Estimated by a model fitted to DFT

ML-estimated HSE gives a Hf vacancy neighboring a Lu atom occupying a Hf lattice site in monoclinic hafnium dioxide (P2_1/c) a binding energy E_b for Lu_Hf[−1] + V_Hf[−4] -> (Lu_Hf-V_Hf)[−5] (energy released on pairing) of -0.67 eV. ML-predicted HSE gives a Fe interstitial defect neighboring substitutional S in silicon a binding energy E_b for S_Si[+1] + Fe_i[0] -> (S_Si-Fe_i)[+1] (energy released on pairing) of 0.73 eV. ML-predicted HSE predicts that a Na interstitial defect neighboring a P atom occupying a Si lattice site in β-silicon nitride has a binding energy E_b for P_Si[−1] + Na_i[−1] -> (P_Si-Na_i)[−2] (energy released on pairing) of 2.52 eV. ML-HSE gives a vacancy of O next to interstitial Cu in alpha-Al2O3 (R-3c) a binding energy E_b for Fermi energy at the valence band edge (energy released on pairing) of -1.81 eV. ML-predicted r²SCAN predicts that migration of the Si interstitial in zinc-blende boron arsenide (q=0) has a migration barrier of 1.16 eV. surrogate HSE predicts that a Cl interstitial defect neighboring an O antisite on the N site in sinoite (disilicon dinitride oxide) has a binding energy E_b for O_N[+1] + Cl_i[+1] -> (O_N-Cl_i)[+2] (energy released on pairing) of -0.5 eV. surrogate HSE predicts that migration of the Cu interstitial in germanium (q=+2) has a migration barrier of 0.22 eV. ML-predicted HSE gives B on Sn's site next to Be on Sn's site in alpha-SnO (P4/nmm) a binding energy E_b for neutral defects (energy released on pairing) of 0.39 eV.